RbO(001) (Immm) with a FeSe$_{2}$(010) (Pnnm) overlayer, fit 2 was studied in ML-r2SCAN+rVV10 with HSE06 band edges, where its valence band offset (FeSe$_{2}$ relative to RbO) equals -0.06 eV.
Ca$_{4}$P$_{2}$O(001) (I4/mmm) with a BaCu$_{2}$O$_{2}$(100) (I4$_{1}$/amd) overlayer was studied in ML-r2SCAN+rVV10 with HSE06 band edges, where its valence band offset (BaCu$_{2}$O$_{2}$ relative to Ca$_{4}$P$_{2}$O) equals -1.10 eV.
Within ML-r2SCAN+rVV10 with HSE06 band edges, Si$_{2}$N$_{2}$O(110) (Cmc2$_{1}$) with an Ag$_{3}$PS$_{4}$(010) (Pmn2$_{1}$) overlayer is found to have a valence band offset (Ag$_{3}$PS$_{4}$ relative to Si$_{2}$N$_{2}$O) of 1.26 eV.
Within ML-r2SCAN+rVV10 with HSE06 band edges, R-3m RbTmS2(10-14) on Pnma NaMgF3(010) (remark: 4f levels left out) is found to have a valence band offset (RbTmS$_{2}$ relative to NaMgF$_{3}$) of 4.79 eV.
4H SiC(11$\bar{2}$0) with a CdAs$_{2}$O$_{6}$(10$\bar{1}$2) (P$\bar{3}$1m) overlayer was studied in ML-r2SCAN+rVV10 with HSE06 band edges, where its valence band offset (CdAs$_{2}$O$_{6}$ relative to SiC) equals -2.61 eV.
Within ML-r2SCAN+rVV10 with HSE06 band edges, YNiBi(100) (F$\bar{4}$3m) with a Sb$_{2}$S$_{3}$(100) (Pnma) overlayer is found to have a valence band offset (Sb$_{2}$S$_{3}$ relative to YNiBi) of -1.41 eV.
Within ML-r2SCAN+rVV10 with HSE06 band edges, F-43m ZnSe(111)A on P-421m BaTe3(100) is found to have a valence band offset (ZnSe relative to BaTe$_{3}$) of -0.39 eV.
Within ML-r2SCAN+rVV10 with HSE06 band edges, Ba$_{2}$SnO$_{4}$(001) (I4/mmm) with a LaBO$_{3}$(100) (Pnma) overlayer is found to have a valence band offset (LaBO$_{3}$ relative to Ba$_{2}$SnO$_{4}$) of -0.88 eV.
Within ML-r2SCAN+rVV10 with HSE06 band edges, Bi$_{2}$Al$_{4}$O$_{9}$(100) (Pbam) with a HfSiO$_{4}$(100) (I4$_{1}$/amd) overlayer, fit 2 is found to have a valence band offset (HfSiO$_{4}$ relative to Bi$_{2}$Al$_{4}$O$_{9}$) of -2.78 eV.
Within ML-r2SCAN+rVV10 with HSE06 band edges, AlInN$_{2}$(100) (Pmc2$_{1}$) [wurtzite (11-20)] with a CsPbBr$_{3}$(100) (Pm$\bar{3}$m) overlayer is found to have a valence band offset (CsPbBr$_{3}$ relative to AlInN$_{2}$) of 1.41 eV.
LiAlSi(110) (F$\bar{4}$3m) with a ScCl$_{3}$(0001) (R$\bar{3}$) overlayer was studied in ML-r2SCAN+rVV10 with HSE06 band edges, where its valence band offset (ScCl$_{3}$ relative to LiAlSi) equals -4.39 eV.
Within ML-r2SCAN+rVV10 with HSE06 band edges, Cu$_{2}$CdSiTe$_{4}$(001) (I$\bar{4}$2m) with a Cu$_{2}$ZnGeTe$_{4}$(001) (I$\bar{4}$) overlayer is found to have a valence band offset (Cu$_{2}$ZnGeTe$_{4}$ relative to Cu$_{2}$CdSiTe$_{4}$) of 0.28 eV.
Within ML-r2SCAN+rVV10 with HSE06 band edges, MgI$_{2}$(0001) (P$\bar{3}$m1) with an AgAlSe$_{2}$(101) (I$\bar{4}$2d) overlayer is found to have a valence band offset (AgAlSe$_{2}$ relative to MgI$_{2}$) of 0.79 eV.
Within ML-r2SCAN+rVV10 with HSE06 band edges, P42/nmc HfO2(100) on F-43m BeTe(110) is found to have a valence band offset (HfO$_{2}$ relative to BeTe) of -3.94 eV.
Within ML-r2SCAN+rVV10 with HSE06 band edges, PrN(100) (Fm$\bar{3}$m) with a ZnSe(100) (F$\bar{4}$3m) overlayer (remark: 4f levels left out) is found to have a valence band offset (ZnSe relative to PrN) of -0.39 eV.
Within ML-r2SCAN+rVV10 with HSE06 band edges, CaSnO$_{3}$(01$\bar{1}$2) (R$\bar{3}$) with a HfS$_{3}$(001) (P2$_{1}$/m) overlayer is found to have a valence band offset (HfS$_{3}$ relative to CaSnO$_{3}$) of 0.26 eV.